Estimates, from a fitted model

# ML-estimated lattice constant a [Å]; ML-estimated formation enthalpy [eV/atom]; ML-estimated Debye temperature [K]; ML-estimated Young's modulus [GPa]
Cu6GeWSe8 (P63mc) is 7.44 -0.33 225 58
LiGdS₂ (R-3m) is 4.049 -2.07 298 72
Li₂Mo₃C (P4₁32) is 7.98 -0.07 384 180
Ba0.1Eu0.9O (Fm-3m) is 5.958 -3.13 334 130
iron monocarbide (FeC) (I4/mmm) is 3.213 0.11 643 300
La₃IrSb₅ (P6₃/mcm) is 9.41 -1.05 229 90
Er₄RhAu (F-43m) is 11.64 -0.68 176 65
Ca₆Si₂B (P-62m) is 8.13 -0.47 362 57
BaNi₃BrO₆F (P6₃/mmc) is 6.56 -1.43 353 90
Ba₃TmB₃S₉ (P6₃cm) is 11.62 -1.60 246 48
Cu₂Fe₁₀Sm (I4/mmm) is 8.43 0.00 373 160
NaGaSnO₄ (R-3) is 8.48 -2.06 392 100
CaRu₄Sb₁₂ (Im-3) is 9.18 -0.32 269 120
Cd₀.₃₅Sn₀.₃₅Tl₀.₀₇₅Rb₀.₂₂₅Te (Fm-3m) is 10.50 -0.51 137 29
Li₆SO₆ (R-3) is 8.44 -2.25 606 80
Fe0.16Co1.84 (Im-3m) is 5.550 -0.02 438 200
YbAgTe2 (R-3m) is 5.042 -0.98 161 50
Ba₂FeFO₃ (P4/nmm) is 4.182 -2.87 328 100
TbMgPO (P4/nmm) is 3.960 -2.38 429 150
LuGeOs₃ (Pm-3m) is 5.934 -0.28 279 250
Na₂FeAgC₆N₆ (Fm-3m) is 9.32 0.06 273 33
Ni0.67Cu0.33Fe2S4 (Fd-3m) is 9.77 -0.54 369 100
Sr₄Ta₂O₉ (P-3c1) is 5.820 -3.29 368 130
Pb1.37Bi0.63Pd (I4/mcm) is 7.33 -0.26 155 59